# ML estimates for materials that may not exist

compound, symmetry, theory, spectral reflectance R(λ) at 633 nm [%]
ordered FeGa0.5Al1.5, P-4m2, ML-r2SCAN meta-GGA, 50
YAu2, P6/mmm, ML-r2SCAN meta-GGA, 65
ScCa3Se4, Cmmm, ML-r2SCAN+rVV10, 9
AlRu3Sc2, P6_3/mmc, ML-r2SCAN meta-GGA, 61
Y5NiGe6Rh5, Pmm2, ML-r2SCAN meta-GGA, 48
Y4GeAsTe2, P2/m, ML-r2SCAN+rVV10, 35
AuPdCaSi2, I-4m2, ML-r2SCAN meta-GGA, 57
Ga3PtAc, I4mm, ML-r2SCAN meta-GGA, 61
AlZnScGe, Pmmm, ML-r2SCAN meta-GGA, 62
ZrMn7Fe2B5, Fm-3m, ML-r2SCAN meta-GGA, 55
Sr6Sn2Si, P-62m, ML-r2SCAN meta-GGA, 51
Sr5AsSe4, I4/m, ML-r2SCAN+rVV10, 12
Sn2Pd3Ge, P2_1/c, ML-r2SCAN meta-GGA, 63
Rh8Pt3CuGa3Zn, C2/m, ML-r2SCAN meta-GGA, 66
PdCu2S4, I-42d, ML-r2SCAN meta-GGA, 52
TaHf5, P3_1, ML-r2SCAN meta-GGA, 56